ML estimates for materials that may not exist

| Formula | Symmetry | Theory | Electron effective mass m* [m_0] |
|---|---|---|---|
| monoclinic K2ZnSn2Se4S2 | #4 | ML-r2SCAN+rVV10 | 0.41 |
| rhombohedral CdAlSbSe | #160 | ML-r2SCAN+rVV10 | 0.115 |